At the ML-r2SCAN level, PrSiSe3 (space group No. 166) shows an electronic permittivity by r2SCAN of 6.4.